# Estimates from a network trained on simulations

ML-r²SCAN run on hexagonal Fe12RuSi15Tl2 (space group #191) finished: free-carrier plasma frequency = 2.2 eV
ML-r²SCAN run on hexagonal FeZn15 (space group #187) finished: free-carrier plasma frequency = 5.5 eV
ML-r²SCAN run on Ti6Fe4Co5Ni6 (space group P4mm) finished: free-carrier plasma frequency = 2.8 eV
ML-r²SCAN run on orthorhombic Al3La5Ni2 (space group #63) finished: free-carrier plasma frequency = 1.9 eV
ML-r²SCAN run on CaLa3Al3InFe4 (space group P3m1) finished: free-carrier plasma frequency = 1.8 eV
ML-r²SCAN run on CaIr2Ga3 (space group Cmcm) finished: free-carrier plasma frequency = 3.9 eV
ML-r²SCAN run on Nb2Co3Ir3 (space group I-4m2) finished: free-carrier plasma frequency = 3.5 eV
ML-r²SCAN run on Ba4Sr2Mg2Al45F4 (space group R3) finished: free-carrier plasma frequency = 3.1 eV
ML-r²SCAN run on TiTaW2C4 (space group R-3m) finished: free-carrier plasma frequency = 5.8 eV
ML-r²SCAN run on orthorhombic Fe3IrRh4 (space group #51) finished: free-carrier plasma frequency = 3.4 eV
ML-r²SCAN run on hexagonal Ga2Li3Mg (space group #194) finished: free-carrier plasma frequency = 5.5 eV
ML-r²SCAN+rVV10 run on cubic Ba9Mg3MnN3 (space group #225) finished: free-carrier plasma frequency = 1.7 eV